The numbers that follow are not calculations or measurements: all are machine-learned estimates of what the specified method would give. Some random noise has been added.

With exchange and correlation described by ML-predicted DFT-HSE06, the pair binding energy (energy cost of separating the pair) for neutral pair from neutral constituents for the Au–In complex (Au(Ge)–In(Ge)) in zinc-blende SiGe (long-range-ordered alloy) is 0.25 eV.
Result for Ba on Si's site next to Cd on Ge's site in zinc-blende SiGe (F-43m, an ordered alloy), ML-predicted DFT-HSE06 level, pair binding energy (neutral defects, isolated defects minus complex): 1.6 eV.
Q: What is the ML-predicted DFT-HSE06 interstitial binding energy (relative to the existing neutral cluster and a distant neutral interstitial, positive if bound) for a monovacancy with four Te substituted in its first shell in α-germanium after capturing an extra Al atom between lattice sites? A: 1.6 eV.
System: Ag at an interstitial site bound to a dopant-vacancy complex of composition Ga4V in Si; functional: ML-predicted DFT-HSE06; interstitial trapping energy (energy before capture minus energy after, neutral charge states throughout): 3.31 eV.
Evaluating the binding energy of the complex (neutral defects, positive means attraction) for the Mg<sub>Ge</sub>-C<sub>i</sub> complex in Ge with ML-predicted DFT-HSE06 gives about 1.9 eV.
[ML-predicted DFT-HSE06] The total binding energy for a monovacancy with one Ga and two N substituted in its first shell in Si (silicon) (remark: all defects neutral) is 5.97 eV.
The ML-predicted DFT-HSE06 functional places the pair binding energy for neutral defects (positive means attraction) for the Y-Co pair (Y_Si–Coᵢ) in zinc blende Si₀.₅Ge₀.₅ (ordered alloy phase) at 2.07 eV.
Evaluating the binding energy (positive if they attract) (between neutral defects) for a nearest-neighbor W_Si–Ru_Si pair in zinc-blende Si0.5Ge0.5 (No. 216, alloy in an ordered configuration) with ML-predicted DFT-HSE06 gives 0.48 eV.
If ML-predicted DFT-HSE06 is used for a Pd–Cr defect pair (Pd_Si–Cr_Si) in Si-I, the resulting complex binding energy for neutral defects (energy cost of separating the pair) is about 1.2 eV.
For Au on Ge's site next to Nb on Ge's site in diamond-cubic Ge (Fd-3m), ML-predicted DFT-HSE06 gives the pairing energy for neutral defects (energy cost of separating the pair) as 1.1 eV.
ML-predicted DFT-HSE06 binding energy E<sub>b</sub> (isolated defects minus complex) for neutral defects for a vanadium interstitial defect complexed with oxygen at the silicon position in zinc-blende SiGe (ordered alloy structure): about 2.67 eV.
The ML-predicted DFT-HSE06 prediction for the pair binding energy (neutral pair from neutral constituents, > 0 is attractive) of substitutional Cl paired with substitutional Ru (Cl_Si–Ru_Si) in diamond cubic silicon (Fd3̄m, #227) is 1.6 eV.
Density functional theory with ML-predicted DFT-HSE06 puts the binding energy (positive if they attract) (between neutral defects) for the Feᵢ–Ptᵢ pair in diamond-cubic Ge (Fd-3m, #227) at 1.4 eV.
Using ML-predicted DFT-HSE06, we find that the binding energy (isolated defects minus complex) for neutral pair from neutral constituents for the Bi–Ni complex (Bi(Ge)–Ni(Ge)) in zinc-blende SiGe (ordered mixed crystal) is 1.5 eV.
[ML-predicted DFT-HSE06] The binding energy (positive if they attract) (between neutral defects) for the Ru–Sb complex (Ru_Ge–Sb_Ge) in diamond-cubic germanium is 1.3 eV.
Within the ML-predicted DFT-HSE06 approximation, the Eb (positive = bound) for neutral pair from neutral constituents for the Ga-Pt pair (Ga_Si–Pt_Si) in Si takes the value about 0.1 eV.
